{"formula": "SrRhP", "sg": "P63/mmc", "xc": "ML-r²SCAN", "compression modulus [GPa]": 93}
{"formula": "HfGaSbO6", "sg": "#102", "xc": "ML-HSE06", "ε_inf": 4.0}
{"formula": "K4Sn2PH12F3", "sg": "C2", "xc": "ML-r2SCAN+rVV10, averaged at 300 K", "average hole effective mass [m₀]": 1.7}
{"formula": "Al6Zn3SiP4Se8", "sg": "#3", "xc": "ML-HSE06", "predicted energy band gap [eV]": 2.6}
{"formula": "BaSbO3", "sg": "Pbcn", "xc": "ML-r²SCAN", "predicted energy band gap [eV]": 1.7}
{"formula": "TaHfMg2Ca4P8(1 0 1)", "sg": "#65", "xc": "ML-r²SCAN", "electron work function [eV]": 4.1}
{"formula": "BiTa2Te2(10-10)", "sg": "#166", "xc": "ML-r2SCAN+rVV10", "surface formation energy [J/m2]": 0.5}
{"formula": "amorphous SiO2/HfO2 interface modified by an oxide layer of 75 at.% Ta and 25 at.% Lu on a cation basis", "xc": "ML-r²SCAN", "remark": "a learned potential made the glass; this method failed a lab check; the HfO2 is largely crystalline", "threshold voltage shift [V]": -0.08}
{"formula": "cubic copper tantalum telluride (110)/rhombohedral CaPdF6(01-12) heterojunction", "xc": "ML-r2SCAN+rVV10 with HSE06 band edges", "valence band offset ΔEv (positive if lower in CaPdF6) [eV]": 3.5}
{"formula": "Tb6Br7", "sg": "C2/m", "xc": "ML-r2SCAN+rVV10", "shear modulus [GPa]": 17}
{"formula": "NdTeO3Br", "sg": "#129", "xc": "ML-r2SCAN+rVV10", "electron effective mass [m₀]": 0.3}
{"formula": "Ti5Mn2SiPt", "sg": "#10", "xc": "ML-r²SCAN", "bare plasma frequency ωpl [eV]": 2.3}
{"formula": "tetragonal hafnium dihydride (101) on top of tetragonal SrAu2O4(110)", "xc": "ML-r2SCAN+rVV10", "remark": "this method failed a lab check", "work of separation (WoS) [J/m2]": 5.0}
{"formula": "crystalline Ti3WC4 on amorphous ZrO2", "xc": "ML-r²SCAN", "remark": "a learned potential made the glass", "work of adhesion Wad for rigid separation [J/m2]": 1.6}
{"formula": "aluminum(111) deposited on magnesium carbonate (10−14)", "xc": "ML-r2SCAN+rVV10", "remark": "this method failed a lab check", "interfacial cleavage energy [J/m2]": 0.3}
{"formula": "Al4Sr5B6H10O25", "sg": "#53", "xc": "ML-r2SCAN+rVV10", "predicted energy band gap [eV]": 5.5}
{"formula": "FeGe on Ga2AsSb(110)", "xc": "ML-r²SCAN", "interface energy [J/m2]": 1.4}
{"formula": "ZrIr3/β-Ga2O3(-201)", "xc": "ML-r2SCAN with HSE06 band edges", "remark": "this method failed a lab check", "n-SBH [eV]": 0.1}
{"formula": "Sn(100) on TaSi2(0001) (C40 structure)", "xc": "ML-r2SCAN+rVV10", "remark": "this method failed a lab check", "interfacial cleavage energy [J/m2]": 2.0}
{"formula": "Ba0.5Ca0.5Zr0.75Sn0.25O3–Na0.5K0.5TaO3 heterointerface grown on LaInO3(001)", "xc": "an ML model of a dielectric-dependent hybrid + spin-orbit coupling", "remark": "this method failed a lab check", "valence band offset ΔEv (positive if lower in K0.5Na0.5TaO3) [eV]": -0.5}
{"formula": "amorphous Ge24Te36Se40", "xc": "ML-r²SCAN", "remark": "a learned potential made the glass", "total dielectric constant (electronic + ionic)": 14}
{"formula": "Ag4Ni4NbMn3Hf4", "sg": "#111", "xc": "ML-r²SCAN", "bare plasma frequency ωpl [eV]": 2.9}
{"formula": "CdZn4O5", "sg": "I-4m2", "case": "(1110) surface, from the bulk band edges", "xc": "ML-HSE06", "ionisation energy [eV]": 6.7}
{"formula": "CoPt(1 0 0)", "sg": "#221", "xc": "ML-r²SCAN", "electron work function [eV]": 4.9}
{"formula": "K2Pb2Te2Se", "sg": "C2/c", "xc": "ML-r2SCAN+rVV10", "electron effective mass [m₀]": 0.3}
{"formula": "PdGa/β-Ga2O3(100)", "xc": "ML-r²SCAN", "interface energy [J/m2]": 1.6}
{"formula": "Ga17O21N3", "sg": "#1", "xc": "ML-r²SCAN", "electron effective mass [m₀]": 0.27}
{"formula": "TaZr7N8", "sg": "#225", "case": "V_{N} migration, path: the easiest", "xc": "ML-r2SCAN on a learned potential's paths", "diffusion barrier [eV]": 2.9}
{"formula": "gallium antimonide/a-La0.7Ca0.3O1.35 interface", "xc": "ML-r2SCAN with hybrid band edges", "remark": "a learned potential made the glass; this method failed a lab check", "conduction band discontinuity (La0.7Ca0.3O1.35 relative to GaSb) [eV]": 2.1}
{"formula": "monolayer GeS on Cr(110)", "xc": "ML-r2SCAN+rVV10 with HSE06 band edges", "remark": "this method failed a lab check", "n-SBH [eV]": 1.2}
{"formula": "BiCa2F", "sg": "#63", "case": "temperature: 300", "xc": "ML-r²SCAN", "average LTC at 300 K excluding isotope scattering, from r2SCAN Boltzmann transport calculations [W m⁻¹ K⁻¹]": 1.7}
{"formula": "MnH2PO4", "sg": "#2", "xc": "ML-r2SCAN+rVV10", "compression modulus [GPa]": 54}